Machine-learning estimates, not calculations

{"compound": "InGaZnO4", "space_group": "P2/m", "system": "La on In's site next to Li on In's site, an ordered alloy", "method": "ML-hybrid DFT (HSE06)", "binding energy (positive if bound) for (La(In)-Li(In))⁻² from La(In)⁰ + Li(In)⁻² [eV]": 0.21}
{"compound": "monoclinic hafnium oxide", "system": "lithium–tantalum defect pair (Li(i)–Ta(Hf))", "method": "ML-estimated hybrid DFT (HSE06)", "binding energy (positive if bound) for (Ta(Hf)-Li(i))⁰ from Ta(Hf)⁻¹ + Li(i)⁺¹ [eV]": 0.57}
{"compound": "tungstenite (tungsten disulfide)", "space_group": "P63/mmc, #194", "system": "indium–gallium defect pair (In(W)–Ga(W))", "method": "surrogate hybrid DFT (HSE06)", "binding energy (positive if bound) for (Ga(W)-In(W))⁻⁴ from Ga(W)⁻² + In(W)⁻² [eV]": -1.59}
{"compound": "zirconium silicate", "space_group": "I41/amd, #141", "system": "nickel–zinc defect pair (Ni(i)–Zn(Si))", "method": "surrogate hybrid DFT (HSE06)", "binding energy (positive if bound) for neutral pair from neutral constituents [eV]": 5.67}
{"compound": "CuAu-I ordered In0.5Ga0.5As", "system": "vacancy–germanium defect pair (V(As)–Ge(Ga)), ordered alloy structure", "method": "estimated hybrid DFT (HSE06)", "binding energy (positive if bound) for (Ge(Ga)-V(As))⁺² from Ge(Ga)⁺¹ + V(As)⁺¹ [eV]": -0.06}
{"compound": "bixbyite indium oxide", "system": "gallium–boron defect pair (Ga(In)–B(In))", "method": "estimated hybrid DFT (HSE06)", "binding energy (positive if bound) for neutral pair from neutral constituents [eV]": 0.03}
{"compound": "α-calcium fluoride", "system": "zirconium–phosphorus defect pair (Zr(Ca)–P(Ca))", "method": "ML-predicted hybrid DFT (HSE06)", "binding energy (positive if bound) for Fermi energy at the conduction band edge [eV]": 1.33}
{"compound": "4H-silicon carbide", "space_group": "P63mc, #186", "system": "manganese–sulfur defect pair (Mn(i)–S(C))", "method": "surrogate hybrid DFT (HSE06)", "binding energy (positive if bound) for (S(C)-Mn(i))⁰ from S(C)⁰ + Mn(i)⁰ [eV]": 0.86}
{"compound": "cuprous oxide", "space_group": "Pn-3m, #224", "system": "hydrogen–phosphorus defect pair (H(i)–P(Cu))", "method": "estimated hybrid DFT (HSE06)", "binding energy (positive if bound) for (P(Cu)-H(i))⁺¹ from P(Cu)⁺¹ + H(i)⁰ [eV]": 1.36}
{"compound": "ordered Hf0.5Zr0.5O2", "space_group": "Pc, #7", "system": "vacancy–arsenic defect pair (V(Hf)–As(O)), ordered alloy structure", "method": "ML-estimated hybrid DFT (HSE06)", "binding energy (positive if bound) for (As(O)-V(Hf))⁺⁵ from As(O)⁺⁵ + V(Hf)⁰ [eV]": 6.76}
{"compound": "2H-molybdenum disulfide", "space_group": "P63/mmc, #194", "system": "hydrogen–copper defect pair (H(i)–Cu(i))", "method": "surrogate hybrid DFT (HSE06)", "binding energy (positive if bound) for (Cu(i)-H(i))⁰ from Cu(i)⁰ + H(i)⁰ [eV]": 1.21}
{"compound": "ZB gallium arsenide", "system": "carbon–cadmium defect pair (C(i)–Cd(Ga))", "method": "ML-estimated hybrid DFT (HSE06)", "binding energy (positive if bound) for (Cd(Ga)-C(i))⁰ from Cd(Ga)⁻¹ + C(i)⁺¹ [eV]": 0.63}
{"compound": "α-quartz silica", "space_group": "P3221, #154", "system": "interstitial vanadium atom adjacent to silicon-site carbon", "method": "surrogate hybrid DFT (HSE06)", "binding energy (positive if bound) for (C(Si)-vanadium(i))⁺¹ from C(Si)⁰ + vanadium(i)⁺¹ [eV]": 1.3}
{"compound": "wurtzite GaN", "space_group": "P63mc", "system": "S on N's site next to Ta on Ga's site", "method": "estimated hybrid DFT (HSE06)", "binding energy (positive if bound) for neutral pair from neutral constituents [eV]": 0.35}
{"compound": "cassiterite (tin dioxide)", "system": "sodium–indium defect pair (Na(Sn)–In(Sn))", "method": "ML-predicted hybrid DFT (HSE06)", "binding energy (positive if bound) for (In(Sn)-Na(Sn))⁻³ from In(Sn)⁻¹ + Na(Sn)⁻² [eV]": -0.38}
{"compound": "diamond cubic silicon", "system": "carbon–phosphorus defect pair (C(i)–P(Si))", "method": "estimated hybrid DFT (HSE06)", "binding energy (positive if bound) for neutral pair from neutral constituents [eV]": 0.99}